Machine-learning estimates, not calculations

Task: estimate the estimated HSE06 result for a complex of beryllium at a silicon site and a manganese atom at an interstitial site in 4H-SiC (remark: shallow levels aren't counted).
Answer: +1/0 thermodynamic level (from VBM) 1.33 eV

Task: estimate the ML-HSE06 result for a complex of In replacing a Si atom and the Si vacancy in beta-Si3N4 (P63/m) (remark: shallow levels aren't counted).
Answer: location of ε(+1/0) above the valence band edge 0.5 eV

Q: What does estimated HSE06 give for interstitial Mn as a nearest neighbour of Se at a site normally held by O in B1 MgO (remark: shallow levels aren't counted)?
A: The transition level for +1/0 relative to the VBM is 4.64 eV.

Task: estimate the ML-predicted HSE06 result for one Mn atom in place of a host Zn atom and Ti on the Zn sublattice side by side in cubic ZnTe (remark: shallow levels aren't counted).
Answer: transition level above valence band (+1/0) 0.85 eV

Task: estimate the estimated HSE06 result for a F atom at an interstitial site next to interstitial N in fluorite CeO2 (remark: shallow levels aren't counted).
Answer: ε(+2/+1) above the valence band maximum 1.46 eV

Task: estimate the ML-predicted HSE06 result for a defect pair of vanadium in an interstitial position and a substitutional Sn dopant in diamond cubic Si (Fd3̄m) (remark: shallow levels aren't counted).
Answer: (+/0) donor level above the valence band 1.02 eV

Task: estimate the surrogate HSE06 result for Be on the Ga site next to a Na atom occupying a Zn site in crystalline InGaZnO4, with Ga and Zn ordered in rows (remark: shallow levels aren't counted).
Answer: energy of the +1/0 transition above the valence band top 0.33 eV

Task: estimate the ML-predicted HSE06 result for the Sb_C-Sc_C complex in diamond (remark: shallow levels aren't counted).
Answer: E(+2/+1) − E_VBM 1.6 eV